Task: estimate the ML-r2SCAN meta-GGA result for Cs4NiCuSbP3 in P21/m.
Answer: electronic contribution to the dielectric constant from r2SCAN 6.81

Task: estimate the ML-r2SCANh result for monoclinic NbMgYCaO₆ in C2/c.
Answer: electronic contribution to the dielectric constant 3.88

Q: What does ML-r2SCAN meta-GGA give for monoclinic InLa₃S₆ in P2₁/c?
A: The electronic contribution to the dielectric constant is 6.79.

Task: estimate the ML-r2SCAN meta-GGA result for orthorhombic YK₂P₂O₆F₃ in I2₁2₁2₁.
Answer: electronic contribution to the dielectric constant 2.30

Task: estimate the ML-HSE06, on the structure from r2SCAN+U result for orthorhombic CuY₂O₄ in Pmm2.
Answer: electronic contribution to the dielectric constant 4.23

Q: What does ML-r2SCAN meta-GGA give for CuNbCO5 in Iba2?
A: The electronic contribution to the dielectric constant from r2SCAN is 4.89.

Task: estimate the ML-r2SCAN meta-GGA result for trigonal Al₃₅ScN₃₆ in P3m1.
Answer: electronic contribution to the dielectric constant from r2SCAN 4.30

Q: What does ML-r2SCAN meta-GGA give for CuZn2GaSe4 in P-42m?
A: The electronic contribution to the dielectric constant from r2SCAN is 7.81.

Q: What does ML-HSE06, on the structure from r2SCAN give for triclinic RaGeAs₂O₈ in P-1?
A: The ion-clamped dielectric constant from the HSE06 hybrid functional is 3.01.

Q: What does ML-r2SCANh give for tetragonal Zn₄Be₆Si₅Ge₅P₂₀ in I-4?
A: The electronic contribution to the dielectric constant is 9.0.

Q: What does ML-HSE06 hybrid DFT give for Zr2TiGeO8 in P2?
A: The electronic contribution to the dielectric constant is 4.68.

Task: estimate the ML-HSE06 hybrid DFT result for Ag10Te4Se6O35 in C2/m.
Answer: electronic contribution to the dielectric constant 3.68

Task: estimate the ML-r2SCAN meta-GGA result for SrZnTe2 in Pnma.
Answer: electronic contribution to the dielectric constant from r2SCAN 6.96

Task: estimate the ML-r2SCAN meta-GGA result for triclinic Sn₇ZnTiBa₂Se₄S₈ in P-1.
Answer: electronic contribution to the dielectric constant from r2SCAN 10.6

Task: estimate the ML-r2SCAN meta-GGA result for LaZn2Cd2P3O9 in C2/c.
Answer: electronic contribution to the dielectric constant 4.22

Task: estimate the ML-r2SCAN0 result for orthorhombic BeCsPO₄ in Pnma.
Answer: electronic contribution to the dielectric constant 2.44

Q: What does ML-r2SCAN meta-GGA give for trigonal GaCu₂ScO₄ in P-3m1?
A: The electronic contribution to the dielectric constant is 5.50.

Task: estimate the ML-r2SCAN and HSE06 result for BaMgTe2O6 in Cmcm.
Answer: electronic contribution to the dielectric constant 3.29

Task: estimate the ML-r2SCAN meta-GGA result for orthorhombic Cd₇ZnBe₄Te₁₂ in Pnc2.
Answer: electronic contribution to the dielectric constant from r2SCAN 7.32

Task: estimate the ML-r2SCAN meta-GGA result for MgZn2S3 in Fdd2.
Answer: electronic contribution to the dielectric constant 4.82

Q: What does ML-HSE06 hybrid DFT give for cubic NbKF₆ in Fm-3m?
A: The electronic contribution to the dielectric constant is 1.86.

Task: estimate the ML-HSE06 hybrid DFT result for trigonal Al₂Mg₃N₄ in P-3m1.
Answer: electronic contribution to the dielectric constant 4.53

Task: estimate the ML-HSE06 hybrid DFT result for Sn4Te3Se in Aem2.
Answer: electronic contribution to the dielectric constant 27.9

Q: What does ML-HSE06 hybrid DFT give for tetragonal In₂Te₅ in I4/m?
A: The electronic contribution to the dielectric constant is 11.8.